Machine-learning estimates, not calculations

| Compound | System | Functional | Binding energy E_b for Mg_Si^0 + V_Si^0 → (Mg_Si-V_Si)^0 (positive if bound) [eV] |
|---|---|---|---|
| silicon | magnesium–vacancy complex (MgSi–VSi) | ML-estimated HSE | 2.76 |